Properties predicted by machine learning for possibly hypothetical materials (not first-principles results).

Crystal; Space group; Functional; σ_abs/V for a small spherical nanoparticle in water at λ = 700–1350 nm [μm²/μm³]
AgAuTe4; P2/m; ML-r2SCAN; 3.2